# Learned estimates of DFT results

LaZn9Si2 in I41/amd
functional: ML-r²SCAN
elastic tensor component C11: 155 GPa

Tb2OsSi6 in Pbam
functional: ML-r²SCAN
elastic tensor component C11: 229 GPa

CaTiAs2 in R-3m
functional: ML-r²SCAN+rVV10
elastic tensor component C11: 139 GPa

YZn2GaGe in P4/nmm
functional: ML-r²SCAN
elastic tensor component C11: 141 GPa

Sr5Ag2Sn5 in C2/m
functional: ML-r²SCAN+rVV10
elastic tensor component C11: 64 GPa

Zn2CoWO6 in Pmm2
functional: ML-r²SCAN+U
elastic tensor component C11: 276 GPa

Ba2CoNi3Bi4 in P-4m2
functional: ML-r²SCAN
elastic tensor component C11: 105 GPa

Ca3ScRh in C2/m
functional: ML-r²SCAN
elastic tensor component C11: 47 GPa

CuScS3 in R-3
functional: ML-r²SCAN+rVV10
elastic tensor component C11: 135 GPa

Ba2Ca3Fe3SbP3 in P3m1
functional: ML-r²SCAN+rVV10
elastic tensor component C11: 95 GPa

BeZnSn2O4 in I-4
functional: ML-r²SCAN+rVV10 and r²SCAN
elastic tensor component C11: 120 GPa

Rh4Ga21 in Cmce
functional: ML-r²SCAN
elastic tensor component C11: 173 GPa

La2TeF4 in R-3m
functional: ML-r²SCAN
elastic tensor component C11: 151 GPa

MgTa2Co2 in P4/mbm
functional: ML-r²SCAN
elastic tensor component C11: 261 GPa

Ba5Sn2P6 in Pbam
functional: ML-r²SCAN+rVV10
elastic tensor component C11: 74 GPa

Y2RuAl in P4/mmm
functional: ML-r²SCAN
elastic tensor component C11: 150 GPa